Machine-learning estimates, not calculations

compound & theory & remark & result \\
\hline
RbI(100) on Y$_2$Si$_2$O$_7$(110) & surrogate r²SCAN+rVV10 & - & work of separation per unit area 0.4 J/m2 \\
W$_2$C(101)/La(001) interface & surrogate r²SCAN+rVV10 & this method has passed no lab check, and failed one on pairs that react & interface separation energy 3.3 J/m2 \\
MgV$_2$O$_6$(001) on ε-GaSe(0001) & surrogate r²SCAN+rVV10 & - & work of separation per unit area 0.2 J/m2 \\
ErAuSn(110) on UO$_3$(110) & surrogate r²SCAN+rVV10 & - & work of separation per unit area 1.9 J/m2 \\
GaAs(110) on B$_6$As(10$\bar{1}$1) & surrogate r²SCAN+rVV10 & - & work of separation per unit area 1.8 J/m2 \\
I4/mcm CoSn2(110) on Fm-3m SrSe(100) & surrogate r²SCAN+rVV10 & this method failed a lab check: work of separation & work of separation per unit area 0.7 J/m2 \\
NdSe(100) on InF$_3$(11$\bar{2}$0) & surrogate r²SCAN+rVV10 & this method failed a lab check: work of separation & work of separation per unit area 2.5 J/m2 \\
NbGa$_3$(101) on Ba$_3$SnO(100) & surrogate r²SCAN+rVV10 & - & work of separation per unit area 1.7 J/m2 \\
cubic GeTe(111) on BaZrO$_3$(100) & surrogate r²SCAN+rVV10 & - & work of separation per unit area 0.7 J/m2 \\
Nb$_2$C(201) on ZnSiN$_2$(100) & surrogate r²SCAN+rVV10 & this method failed a lab check: work of separation & work of separation per unit area 2.9 J/m2 \\
FeAs$_2$(101) on SrCuAs(10$\bar{1}$0) & surrogate r²SCAN+rVV10 & - & work of separation per unit area 1.2 J/m2 \\
MoP(10$\bar{1}$1) on TaNi$_3$(010) & surrogate r²SCAN+rVV10 & - & work of separation per unit area 4.7 J/m2 \\
CdTe(110) on YVO$_4$(100) & surrogate r²SCAN+rVV10 & - & work of separation per unit area 0.5 J/m2 \\
P-3m1 Zr5Te6(11-20) on P21/m Ta2Se3(10-1) & surrogate r²SCAN+rVV10 & - & work of separation per unit area 0.8 J/m2 \\
V(110) on Li2O(110) (antifluorite structure) & surrogate r²SCAN+rVV10 & this method failed a lab check: a work of adhesion's change between two substrates & interface separation energy 1.6 J/m2 \\
MgTi$_2$O$_5$(110) on SrO(100) & surrogate r²SCAN+rVV10 & - & work of separation per unit area 1.1 J/m2 \\
TiSb$_2$(110) on Ag(100) & surrogate r²SCAN+rVV10 & - & work of separation per unit area 1.7 J/m2 \\
TiGe$_2$(010) on Ca$_2$Si(100) & surrogate r²SCAN+rVV10 & this method failed a lab check: work of separation & work of separation per unit area 1.5 J/m2 \\
CaMoO$_4$(001)/Rh(001) interface & surrogate r²SCAN+rVV10 & this method failed a lab check: a work of adhesion's change between two substrates & interface separation energy 1.2 J/m2 \\
TbHg(110) on InGaSb$_2$(001) [zincblende (100)] & surrogate r²SCAN+rVV10 & this method failed a lab check: work of separation & work of separation per unit area 1.7 J/m2 \\
Al(001) on Sr-ended SrSnO3(010) (orthorhombic perovskite structure) & surrogate r²SCAN+rVV10 & this method failed a lab check: a work of adhesion's change between two substrates & interface separation energy 1.4 J/m2 \\
Cmcm Hf3AlN(001) on Fm-3m NiSi2(111) & surrogate r²SCAN+rVV10 & - & work of separation per unit area 2.9 J/m2 \\
ZnGa$_2$O$_4$(100) on SnO(001) & surrogate r²SCAN+rVV10 & - & work of separation per unit area 0.8 J/m2 \\
Fm-3m Co(100) on P6/mmm YCu5(0001) & surrogate r²SCAN+rVV10 & - & work of separation per unit area 3.9 J/m2 \\